## Ba2MgWO6 (Fm-3m), Y-for-Ba substitution (Y_Ba)
ML-HSE results
remark: further charges may be stable
donor level (+/0) above Ev: 3.8 eV

## AgInTeSe (Cc), Ti-for-Ag substitution (Ti_Ag)
ML-r2SCAN+rVV10 with HSE06 band edges results
remark: further charges may be stable
donor level (+/0) above Ev: 0.9 eV

## Mg4Nb2O9 (P-3c1), Al-for-Mg substitution (Al_Mg)
ML-DD-RSH-CAM results
remark: further charges may be stable
donor level (+/0) above Ev: 5.4 eV

## CdInPSe (R3m), H interstitial defect (H_i)
ML-HSE results
remark: further charges may be stable
donor level (+/0) above Ev: 1.4 eV

## YIn3S6 (P21/m), C on S's site
ML-HSE results
remark: further charges may be stable
donor level (+/0) above Ev: 1.1 eV

## In2GeSe (I-42d), interstitial Cu
ML-r2SCAN+rVV10 with HSE06 band edges results
remark: further charges may be stable
donor level (+/0) above Ev: 0.4 eV

## MgBeSn2As4 (I-4), vanadium-for-Mg substitution
ML-r2SCAN+rVV10 with HSE06 band edges results
remark: further charges may be stable
donor level (+/0) above Ev: 0.7 eV

## ScTaO4 (Pnc2), Mo-for-Ta substitution (Mo_Ta)
ML-r2SCAN with HSE06 band edges results
remark: further charges may be stable
donor level (+/0) above Ev: 3.3 eV

## melilite-type Ba2ZnGe2O7, In-for-Zn substitution (In_Zn)
ML-DD-RSH-CAM results
remark: further charges may be stable
donor level (+/0) above Ev: 6.3 eV

## Ag6Mo10O33 (P-1), Y-for-Ag substitution (Y_Ag)
ML-HSE results
remark: further charges may be stable
donor level (+/0) above Ev: 2.6 eV

## SnZn4Se5 (I-4m2), antisite Se on the Sn sublattice (Se_Sn)
ML-r2SCAN with HSE06 band edges results
remark: further charges may be stable
donor level (+/0) above Ev: 0.1 eV

## KCuMoS4 (I-4), antisite Cu on the S sublattice (Cu_S)
ML-r2SCAN+rVV10 with HSE06 band edges results
remark: further charges may be stable
donor level (+/0) above Ev: 1.1 eV

## SiAs2 (Pbam), Te on As's site
ML-HSE results
remark: further charges may be stable
donor level (+/0) above Ev: 1.2 eV

## ZnBeGe2N4 (I-4), Ce-for-Zn substitution (Ce_Zn)
ML-r2SCAN with HSE06 band edges results
remark: further charges may be stable
donor level (+/0) above Ev: 3.7 eV

## ZnAlON (Pmc21), C-for-N substitution (C_N)
ML-r2SCAN with HSE06 band edges results
remark: further charges may be stable
donor level (+/0) above Ev: 0.8 eV

## Mg2CdTe3 (Fdd2), Te on Cd's site
ML-r2SCAN with HSE06 band edges results
remark: further charges may be stable
donor level (+/0) above Ev: 0.7 eV

## ScVO4 (I41/amd), Cr-for-Sc substitution (Cr_Sc)
ML-r2SCAN with HSE06 band edges results
remark: further charges may be stable
donor level (+/0) above Ev: 1.3 eV

## KTaB2O6 (Cmmm), O vacancy
ML-r2SCAN with HSE06 band edges results
remark: further charges may be stable
donor level (+/0) above Ev: 4.0 eV

## Y3O4Br (Cmcm), Pt-for-Br substitution (Pt_Br)
ML-DD-RSH-CAM results
remark: further charges may be stable
donor level (+/0) above Ev: 2.8 eV

## ordered In0.25Al0.75N (Cm), N vacancy (V_N)
ML-HSE results
remark: further charges may be stable
donor level (+/0) above Ev: 3.3 eV

## Na2PdCl6 (Fm-3m), Cl vacancy (V_Cl)
ML-HSE results
remark: further charges may be stable
donor level (+/0) above Ev: 1.0 eV

## B8As7P (F-43m), interstitial P
ML-r2SCAN+rVV10 with HSE06 band edges results
remark: further charges may be stable
donor level (+/0) above Ev: 0.4 eV

## ordered Mg0.75Zn0.25O (Cm), Cl-for-O substitution (Cl_O)
ML-r2SCAN with HSE06 band edges results
remark: further charges may be stable
donor level (+/0) above Ev: 4.2 eV

## Hg3H26C20N16Cl8 (C2), Cl vacancy (V_Cl)
ML-DD-RSH-CAM results
remark: further charges may be stable
donor level (+/0) above Ev: 4.0 eV

## GaAl2N3 (Cm), Sn-for-Ga substitution (Sn_Ga)
ML-HSE results
remark: further charges may be stable
donor level (+/0) above Ev: 4.3 eV

## Cs2AgF8 (C2/m), interstitial Ag
ML-DD-RSH-CAM results
remark: further charges may be stable
donor level (+/0) above Ev: 4.0 eV

## InGa2Sb3 (Cc), Sb vacancy
ML-r2SCAN+rVV10 with HSE06 band edges results
remark: further charges may be stable
donor level (+/0) above Ev: 0.2 eV

## C7H5N (Pc), C vacancy (V_C)
ML-HSE results
remark: further charges may be stable
donor level (+/0) above Ev: 0.0 eV

## BeBi2Se4 (Fd-3m), Si-for-Be substitution (Si_Be)
ML-r2SCAN with HSE06 band edges results
remark: further charges may be stable
donor level (+/0) above Ev: 1.0 eV

## GdYO2Br2 (P4mm), interstitial Y
ML-HSE results
remark: further charges may be stable
donor level (+/0) above Ev: 4.5 eV

## CaPtF6 (P1), Cl-for-F substitution (Cl_F)
ML-r2SCAN with HSE06 band edges results
remark: further charges may be stable
donor level (+/0) above Ev: 0.9 eV

## Cd2MgS3 (Cmc21), antisite S on the Mg sublattice (S_Mg)
ML-r2SCAN with HSE06 band edges results
remark: further charges may be stable
donor level (+/0) above Ev: 1.0 eV